Machine-learning estimates, not calculations

[ML-estimated HSE06] HfO2 in Pca21, strontium in place of one hafnium atom beside a manganese atom occupying a hafnium site (remark: shallow levels aren't counted): -3/-4 level relative to the VBM = 3.61 eV
[estimated HSE06] α-Al2O3, Cl on the O sublattice and the O_i defect side by side (remark: shallow levels aren't counted): thermodynamic +3/+2 level above the valence band = 0.15 eV